compound  symmetry  functional  E-modulus [GPa]
Cd12Zn3GeS16  I-43m  ML-r²SCAN+rVV10  46
TiTa3Al4  P4/mmm  ML-r²SCAN  196
Zr2AsS2  P321  ML-r²SCAN+D4  103
Mg10Ga2Ag3  Cccm  ML-r²SCAN  68